A fitted model's guesses for possibly hypothetical materials:

When amorphous B41Na24Si20In15 oxide is calculated with ML-r²SCAN with HSE06's shift (remark: a learned potential made the glass; this method failed a lab check), the predicted Tauc gap is 4.8 eV. When C6H16N2O10Te2V2 (space group P-1) is calculated with ML-r²SCAN+rVV10, the electron effective mass is 8 electron masses. We ran ML-r²SCANh on NaBrO3 (sodium bromate) (space group R-3c) and found that its formation energy is -0.6 eV per atom. When an Al-on-Mg substitution in As4Mg5Sr (space group P-3m1) is calculated with ML-DD-RSH-CAM (remark: further charges may be stable), the transition level above valence band (+1/0) is 1.7 eV.